Surrogate-model predictions

tetragonal CoGa$_{3}$ (111) with a cubic TiRu (111) overlayer was studied in surrogate r2SCAN+rVV10, where its work of separation equals 4.33 J/m².
α-GaGeTe (0001) with a monoclinic As$_{2}$Te$_{3}$ (001) overlayer was studied in surrogate r2SCAN+rVV10, where its work of separation equals 0.25 J/m².
tetragonal MgSiAs$_{2}$ (110) with a trigonal CaMg$_{2}$N$_{2}$ (10$\bar{1}$1) overlayer was studied in surrogate r2SCAN+rVV10, where its work of separation equals 0.7 J/m².
cementite-type Cr$_{3}$C (010) with a tetragonal Ta$_{3}$B$_{2}$ (111) overlayer was studied in surrogate r2SCAN+rVV10, where its work of separation equals 6.86 J/m².
Within surrogate r2SCAN+rVV10, Fm-3m InTe(111) on P42/mnm IrO2(100) is found to have a work of separation of 1.91 J/m².
Within surrogate r2SCAN+rVV10, D03-ordered Fe$_{3}$Al (100) with a tetragonal Mo$_{3}$B$_{2}$ (110) overlayer is found to have a work of separation of 5.52 J/m².
P63/mcm Nb5N6(10-10) on Fd-3m ZrMo2(100) was studied in surrogate r2SCAN+rVV10, where its work of separation equals 4.66 J/m².
L12-ordered CuAu$_{3}$ (100) with a cubic TiW (100) [bcc (100)] overlayer was studied in surrogate r2SCAN+rVV10, where its work of separation equals 4 J/m².